Estimates for ideal, clean interfaces

{"compound": "Re(0001) on top of TiO2-terminated cubic perovskite-structured SrTiO₃(001)", "method": "ML-predicted r2SCAN+rVV10", "remark": "this method failed a lab check: a work of adhesion's change between two substrates", "ideal work of separation (W_sep) [J/m²]": 1.74}
{"compound": "Fm3̄m Co₂FeAl(110) on top of R3c BiFeO₃(112̄0)", "method": "ML-predicted r2SCAN+rVV10", "remark": "this method failed a lab check: work of separation", "separation work [J/m²]": 1.84}
{"compound": "P3̄1m Ta₂N(112̄1̄) on top of F4̄3m InAs(110)", "method": "ML-predicted r2SCAN+rVV10", "remark": "this method failed a lab check: work of separation", "separation work [J/m²]": 2.2}
{"compound": "Pm3̄m TiTc(110) on top of I4/mmm Ca₄P₂O(101)", "method": "ML-predicted r2SCAN+rVV10", "remark": "this method failed a lab check: work of separation", "separation work [J/m²]": 1.88}
{"compound": "I4̄3d Y₂C₃(110) on top of Fm3̄m PbF₂(110)", "method": "ML-predicted r2SCAN+rVV10", "remark": "this method failed a lab check: work of separation", "separation work [J/m²]": 2.43}
{"compound": "Fm3̄m YB₁₂(110) on top of Pm3̄m ThTe(110)", "method": "ML-predicted r2SCAN+rVV10", "separation work [J/m²]": 3.1}
{"compound": "Pmmn TaNi3(100) on Pnma Sr2Sn(001)", "method": "ML-predicted r2SCAN+rVV10", "remark": "this method failed a lab check: work of separation", "separation work [J/m²]": 2.02}
{"compound": "P-6m2 MoC(10-10) on P-3m1 MgBe2N2(10-11)", "method": "ML-predicted r2SCAN+rVV10", "remark": "this method failed a lab check: work of separation", "separation work [J/m²]": 1.03}
{"compound": "P4/mmm TaRu(101) on top of R3̄m Bi(0001)", "method": "ML-predicted r2SCAN+rVV10", "separation work [J/m²]": 1.82}
{"compound": "P6/mmm YCu5(0001) on R-3 La4Ti3O12(0001)", "method": "ML-predicted r2SCAN+rVV10", "remark": "this method failed a lab check: work of separation", "separation work [J/m²]": 1.28}
{"compound": "I4/mmm WSi₂(101) on top of R3̄c GaF₃(0001)", "method": "ML-predicted r2SCAN+rVV10", "remark": "this method failed a lab check: work of separation", "separation work [J/m²]": 1.75}
{"compound": "Pm3̄m CoAl(111) on top of P4mm PbTiO₃(100)", "method": "ML-predicted r2SCAN+rVV10", "remark": "this method failed a lab check: work of separation", "separation work [J/m²]": 2.21}
{"compound": "P4₂/mnm ZnSb₂O₆(100) on top of P3₂21 SiO₂(011̄1)", "method": "ML-predicted r2SCAN+rVV10", "separation work [J/m²]": 1.78}
{"compound": "Pm3̄m ScPt₃(100) on top of P6₄22 TaSi₂(0001)", "method": "ML-predicted r2SCAN+rVV10", "separation work [J/m²]": 4.67}
{"compound": "Fddd TiSi₂(001) on top of P2₁ Te₂O₅(001)", "method": "ML-predicted r2SCAN+rVV10", "remark": "this method failed a lab check: work of separation", "separation work [J/m²]": 2.03}
{"compound": "Pm-3n Nb3Te(110) on Imma Ca3GeO(121)", "method": "ML-predicted r2SCAN+rVV10", "remark": "this method failed a lab check: work of separation", "separation work [J/m²]": 1.78}
{"compound": "R-3 CaSnO3(01-12) on Cmc21 Sr2Nb2O7(010)", "method": "ML-predicted r2SCAN+rVV10", "separation work [J/m²]": 0.98}
{"compound": "Pnnm OsAs₂(010) on top of Cmcm BaPdS₂(110)", "method": "ML-predicted r2SCAN+rVV10", "separation work [J/m²]": 0.95}
{"compound": "Pm-3m Sr3BiN(110) on P21/c As2Se3(010)", "method": "ML-predicted r2SCAN+rVV10", "separation work [J/m²]": 0.91}
{"compound": "Fm3̄m ScS(100) on top of Cmce BaB₂Se₆(001)", "method": "ML-predicted r2SCAN+rVV10", "remark": "this method failed a lab check: work of separation", "separation work [J/m²]": 0.48}
{"compound": "Fm-3m Th(111) on I4/mmm In(101)", "method": "ML-predicted r2SCAN+rVV10", "separation work [J/m²]": 2.04}
{"compound": "P6/mmm BaAg₅(101̄0) on top of Fm3̄m BaO(100)", "method": "ML-predicted r2SCAN+rVV10", "remark": "this method failed a lab check: work of separation", "separation work [J/m²]": 0.66}
{"compound": "C2/m Sr₂Ru₃O₁₀(100) on top of Fd3̄m Si(111)", "method": "ML-predicted r2SCAN+rVV10", "remark": "this method failed a lab check: work of separation", "separation work [J/m²]": 2.92}
{"compound": "Fe(110) on top of Ga₂O₃(100) (β-gallia type)", "method": "ML-predicted r2SCAN+rVV10", "remark": "this method failed a lab check: a work of adhesion's change between two substrates", "ideal work of separation (W_sep) [J/m²]": 1.39}